Machine-learning estimates, not calculations

{"compound": "hafnon, HfSiO4", "system": "Mo_Hf-P_O pair", "method": "estimated HSE06", "remark": "shallow levels aren't counted", "+3/+2 thermodynamic level below the CBM [eV]": 5.46}